Surrogate-model predictions

Formula  Space group  Case  Method  Result
monoclinic HfO2  -  nearest-neighbour configuration of Ag substituting for Hf and an interstitial Be atom  ML-estimated HSE06  pair binding energy at total charge +1 1.24 eV
α-Al2O3  -  interstitial Li atom paired with La at a site normally held by Al at nearest-neighbour distance  ML-estimated HSE06  pair binding energy (La_Al(+2) + Li_i(+1) → La_Al–Li_i(+3)) -0.27 eV
monoclinic zirconium oxide  -  vanadium at an interstitial site next to F at an interstitial site  ML-hybrid DFT (HSE06)  pairing energy for F_i[-1] + vanadium_i[-1] -> (F_i–vanadium_i)[-2] (energy cost of separating the pair) 0.15 eV
3C-SiC  F-43m  P at a site normally held by C directly beside B on the C sublattice  ML-estimated HSE06  binding energy (positive if they attract) (B_C(0) + P_C(+1) → B_C–P_C(+1)) 0.29 eV
zinc-blende InP  -  extra O atom between lattice sites directly beside Ge on the In sublattice  ML-predicted HSE06  binding energy (positive if they attract) (Ge_In(+1) + O_i(0) → Ge_In–O_i(+1)) 0.23 eV
cubic BAs  -  1NN complex of a single Te atom replacing As with N substituting for As  ML-HSE06  neutral complex dissociation energy 0.86 eV
β-Si3N4  P63/m  Al-on-Si substitution in the first coordination shell of the O_i defect  estimated HSE06  energy released by the reaction Al_Si(-1) + O_i(0) → Al_Si–O_i(-1) 0.37 eV
hafnon (hafnium(IV) silicate)  -  nitrogen interstitial defect adjacent to a vanadium interstitial defect  ML-estimated DFT-HSE06  E_bind (energy cost of separating the pair) for (N_i-vanadium_i)^+ from N_i^- + vanadium_i^2+ 2.44 eV
rutile TiO2  -  nearest-neighbor pair of a Fe_i interstitial and an extra, interstitial Co atom  ML-estimated HSE06  binding energy (Fermi level at the host's own trapped hole's level) -0.24 eV
c-In2O3  -  Hf at an In site next to a N atom at an interstitial site  ML-predicted HSE06  binding energy, neutral complex from neutral partners 1.33 eV
zinc-blende ZnS  -  Cl in place of one S atom paired with a Sc_Zn substitution  ML-HSE06  energy gain upon Cl_S(+1) + Sc_Zn(+1) → Cl_S–Sc_Zn(+2) -0.39 eV
silicon  -  1NN complex of the Cu interstitial with the Pd-on-Si substitution  ML-predicted HSE06  equilibrium binding energy at the conduction band's bottom 1.05 eV